Surrogate-model predictions

According to surrogate r2SCAN+rVV10, the tetragonal AlInAs$_2$(100) [zincblende (110)]/SiO$_2$(100) [I$\bar{4}$2d] interface has a W$_{sep}$ of 1.6 J/m^2.
At the surrogate r2SCAN+rVV10 level, the tetragonal SrTiN$_2$(001)/orthorhombic SiS$_2$(110) interface shows a W$_{sep}$ of 0.3 J/m^2.